Surrogate-model predictions

With ML-estimated r2SCAN+rVV10, we obtain for ZnGeAs2(101) [I-42d] with an Ag(110) [Fm-3m] overlayer (remark: this method failed a lab check: work of separation) a work of separation of 1.1 J/m².